A fitted model's guesses for real and hypothetical materials (not first-principles results).

- CuBe4 (space group I-4): ML-DFT-r2SCAN E_form -0.01 eV per atom
- tetragonal Mg₂SiNi₅Pt₃W (space group P4/mmm): ML-DFT-r2SCAN estimated Eg 0.00 eV